trigonal La3Co2ScO9 in P-3m1 by ML-r²SCAN+U -> me* 0.9 m0
a-SiO2/tungsten oxide/a-HfO2 heterostructure by ML-r²SCAN (remark: a learned potential made the glass; this method failed a lab check; the HfO2 is largely crystalline) -> ΔVt -0.22 V
Ni (001)/Ta3N5 (110) interface by ML-r²SCAN+rVV10 (remark: this method failed a lab check) -> reversible work per unit area to separate the interface into two free surfaces 2.4 J/m²
Sr2AlSi2 in C2/m by ML-r²SCAN -> B0 46 GPa
trigonal CaBi2O6 in P-31m, point defect Cu_i by an ML model of the study of a defect (r²SCAN, against HSE06's band edges) (remark: further charges may be stable) -> formation energy of the defect with the Fermi level at mid-gap, under growth conditions that favour it 0.0 eV
monoclinic SrMg3Cu(001) surface in P21/m by ML-r²SCAN -> E_surf 0.6 J/m²
NbC (100) contact to single-layer WS2 by ML-r²SCAN+rVV10 with HSE06 band edges (remark: this method failed a lab check) -> φBn 0.2 eV
Na3MnTb3O8 in R-3m by ML-r²SCAN+U -> hole effective mass 3.0 m0
C3Pt in Pm-3n by ML-PBEsol+SOC -> resistivity ρ at 300 K 22 uOhm cm
fcc rhodium metal, single phosphorus impurity atom by ML-r²SCAN -> solution energy relative to the elemental solute -0.6 eV
tetragonal CuMg14NiO16 in P4/mmm, point defect N_O by ML-r²SCAN with HSE06 band edges (remark: further charges may be stable) -> (+1/0) level relative to the valence band maximum 0.5 eV
monoclinic zirconium tungstate in C2/m, point defect W_Zr by ML-r²SCAN+rVV10 with HSE06 band edges (remark: further charges may be stable) -> (0/-1) level relative to the valence band maximum 4.0 eV